# Surrogate-model predictions for known or invented materials

D03 Fe3Al(111) on rhombohedral Sb2Te2Se(0001) by ML-r2SCAN+rVV10 with HSE06 band edges (remark: this method failed a lab check) -> Schottky barrier height for electrons -0.18 eV
hexagonal Ti(0001) on cuprite Cu2O(110) by ML-r2SCAN+rVV10 with HSE06 band edges (remark: this method failed a lab check) -> Schottky barrier height for electrons 0.67 eV
rhombohedral NiS(11-20) on tetragonal LaCuOSe(101) by ML-r2SCAN+rVV10 with HSE06 band edges (remark: this method failed a lab check) -> Schottky barrier height for electrons 2.19 eV
P63/mmc Ti2AlC(0001) on R-3m B6P(10-11) by ML-r2SCAN+rVV10 with HSE06 band edges (remark: this method failed a lab check) -> Schottky barrier height for electrons 1.22 eV
rhombohedral Y2C(10-14) on Ruddlesden-Popper Ca3Ti2O7(100) by ML-r2SCAN+rVV10 with HSE06 band edges (remark: this method failed a lab check) -> Schottky barrier height for electrons 0.17 eV
I4/mmm WSi2(001) on Pnma BaCO3(100) by ML-r2SCAN+rVV10 with HSE06 band edges (remark: this method failed a lab check) -> Schottky barrier height for electrons 2.35 eV
Fm-3m NiSi2(111) on P63/mmc MoS2(0001) by ML-r2SCAN+rVV10 with HSE06 band edges (remark: this method failed a lab check) -> Schottky barrier height for electrons 0.47 eV
α-Ga(111) on orthorhombic BaI2(001) by ML-r2SCAN+rVV10 with HSE06 band edges (remark: this method failed a lab check) -> Schottky barrier height for electrons 1.75 eV
rhombohedral Pd20Te7(01-12) on orthorhombic SrZrO3(010) by ML-r2SCAN+rVV10 with HSE06 band edges (remark: this method failed a lab check) -> Schottky barrier height for electrons 2.43 eV
cubic RuAl(111) on monoclinic B4C(010) by ML-r2SCAN+rVV10 with HSE06 band edges (remark: this method failed a lab check) -> Schottky barrier height for electrons 2.35 eV
hexagonal NbN(10-10) on trigonal CaSb2O6(10-12), fit 3 by ML-r2SCAN+rVV10 with HSE06 band edges (remark: this method failed a lab check) -> Schottky barrier height for electrons 1.38 eV
monoclinic Ni3Sn4(001) on monoclinic Cu2SiSe3(010) by ML-r2SCAN+rVV10 with HSE06 band edges (remark: this method failed a lab check) -> Schottky barrier height for electrons 0.73 eV
orthorhombic IrSi(010) on cubic C(111) by ML-r2SCAN+rVV10 with HSE06 band edges (remark: this method failed a lab check) -> Schottky barrier height for electrons 4.44 eV
cubic Sc3InN(111) on orthorhombic CaB2O4(001) by ML-r2SCAN+rVV10 with HSE06 band edges (remark: this method failed a lab check) -> Schottky barrier height for electrons 2.01 eV
tetragonal MoO2(101) on orthorhombic Sr2PdO3(001) by ML-r2SCAN+rVV10 with HSE06 band edges (remark: this method failed a lab check) -> Schottky barrier height for electrons 0.37 eV
Pm-3m SrTl(110) on P-3m1 MgI2(0001), fit 2 by ML-r2SCAN+rVV10 with HSE06 band edges (remark: this method failed a lab check) -> Schottky barrier height for electrons 0.26 eV
monoclinic TaSb2(001) on hexagonal MoTe2(0001) by ML-r2SCAN+rVV10 with HSE06 band edges (remark: this method failed a lab check) -> Schottky barrier height for electrons 0.33 eV
hcp Os(0001) on β-TeO3(11-20), fit 2 by ML-r2SCAN+rVV10 with HSE06 band edges (remark: this method failed a lab check) -> Schottky barrier height for electrons -0.05 eV
delafossite PtCoO2(0001) on orthorhombic RuGa2(001), fit 2 by ML-r2SCAN+rVV10 with HSE06 band edges (remark: this method failed a lab check) -> Schottky barrier height for electrons 0.84 eV
cubic TiC(100) on rock-salt LiF(100) by ML-r2SCAN+rVV10 with HSE06 band edges (remark: this method failed a lab check) -> Schottky barrier height for electrons 5.58 eV
Cmcm TiSi2(010) on P63/mmc InSe(0001) by ML-r2SCAN+rVV10 with HSE06 band edges (remark: this method failed a lab check) -> Schottky barrier height for electrons 0.05 eV
P4/mbm Nb3B2(100) on R-3m NaRhO2(0001), fit 2 by ML-r2SCAN+rVV10 with HSE06 band edges (remark: this method failed a lab check) -> Schottky barrier height for electrons 1.10 eV
Cmcm YGe3(001) on Fm-3m ThO2(111) by ML-r2SCAN+rVV10 with HSE06 band edges (remark: this method failed a lab check) -> Schottky barrier height for electrons 2.14 eV
P4/mmm CuAu(101) on Fm-3m NiO(100) by ML-r2SCAN+rVV10 with HSE06 band edges (remark: this method failed a lab check) -> Schottky barrier height for electrons 2.73 eV